Rb2CdRhBr2Cl3F2 in P1, #1 by ML-r²SCAN+rVV10 shifted to the HSE06 gap -> long-wavelength Δn 0.156
AgGaSiSe4 in I-4 by ML-r²SCAN+rVV10 shifted to the HSE06 gap -> long-wavelength Δn 0.0248